Estimates for ideal, clean interfaces

Pnma YFeO3(100) on F-43m AlP(110) by surrogate r2SCAN+rVV10 → W_sep 2.17 J/m2
titanium diantimonide (110) deposited on tungsten diselenide (0001) by surrogate r2SCAN+rVV10 (remark: this method failed a lab check: work of separation) → W_sep 0.41 J/m2
TiRe(100) deposited on indium disilicate (010) by surrogate r2SCAN+rVV10 (remark: this method failed a lab check: work of separation) → W_sep 3.1 J/m2
Ca3GeO(121) deposited on Ca3SiO(100) by surrogate r2SCAN+rVV10 → W_sep 2.05 J/m2
I4/mmm Mn2Au(001) on Ibam Ti6Ge5(110) by surrogate r2SCAN+rVV10 → W_sep 3.26 J/m2
Zr-ended zirconium tin carbide (0001)/platinum(001) interface by surrogate r2SCAN+rVV10 (remark: this method has passed no lab check, and failed one on pairs that react) → W_sep 6.18 J/m2
Pm-3m NdCd(110) on P21/c TaON(100) by surrogate r2SCAN+rVV10 (remark: this method failed a lab check: work of separation) → W_sep 1.77 J/m2
tungsten monoboride (001) deposited on sodium iodide (110) by surrogate r2SCAN+rVV10 (remark: this method failed a lab check: work of separation) → W_sep 0.56 J/m2
Pnma ThS2(001) on I4/mmm Ba2PbO4(001) by surrogate r2SCAN+rVV10 → W_sep 1.6 J/m2
Nb3Au(100) deposited on Ir3Si(001) by surrogate r2SCAN+rVV10 → W_sep 5.57 J/m2
ThNi2(0001) deposited on Ti2Se(010) by surrogate r2SCAN+rVV10 → W_sep 3.61 J/m2
tantalum nitride (10-10) (P-6m2) deposited on CuBSe2(110) by surrogate r2SCAN+rVV10 (remark: this method failed a lab check: work of separation) → W_sep 0.64 J/m2
hafnium pentatelluride (010) deposited on BaO2H2(001) by surrogate r2SCAN+rVV10 (remark: this method failed a lab check: work of separation) → W_sep 0.28 J/m2
Fm-3m Pt(111) on Pnma IrSi(101) by surrogate r2SCAN+rVV10 → W_sep 4.11 J/m2
zirconium disilicide (010) deposited on tantalum nitride (10-11) (P-6m2) by surrogate r2SCAN+rVV10 → W_sep 4.39 J/m2
titanium(10-11) deposited on CoGa(110) by surrogate r2SCAN+rVV10 → W_sep 4.17 J/m2